Neural-network predictions for real and hypothetical materials:

With ML-HSE, we obtain for Li on Ba's site in BaHf(PO4)2 (space group C2/m) (remark: further charges may be stable) a (0/-1) thermodynamic transition level above the valence band edge of 0.78 eV.